# ML estimates for real and hypothetical materials (not first-principles results)

* amorphous Si₀.₄₃Ta₀.₃₃Al₀.₂₄OxNy (N/(N+O) = 0.38): ML-r2SCAN meta-GGA (remark: a learned potential made the glass) predicted band gap E_g including band-tail states 2.56 eV